Properties predicted by machine learning for real and hypothetical materials

[ML-r2SCAN meta-GGA] Zr0.43Nb0.31Bi0.26O2.025 glass (remark: a learned potential made the glass): ε(0) = 25